These calculated values have been blurred a little, so none is exact

HfO2 in Pca21, La on Hf's site next to Ta on Hf's site by approximate HSE -> (-1/-3) transition level below the conduction band 0.87 eV
4H-SiC in P63mc, Ti–vacancy defect pair (Ti_Si–V_Si) by approximate HSE (remark: Ti_Si–v_Si(-1) can rearrange into a lower defect; Ti_Si–v_Si can rearrange into a lower defect) -> (-1/-2) double acceptor level below the conduction band 0.76 eV
monoclinic ZrO2 in P21/c, Nb on Zr's site next to Y on Zr's site by approximate HSE -> (-1/-2) double acceptor level below the conduction band 0.27 eV
hexagonal GeO2, Al–F defect pair (Al_Ge–F_O) by approximate HSE (remark: Al_Ge–F_O(-2) is lower with its parts further apart) -> (0/-2) transition level below the conduction band 0.08 eV
theta-Al2O3, vacancy–H defect pair (V_Al–H_i) by approximate HSE -> (0/-1) acceptor level below the conduction band 5.54 eV
sphalerite ZnSe, Al–H defect pair (Al_Zn–H_i) by approximate HSE -> (+2/0) transition level below the conduction band 1.45 eV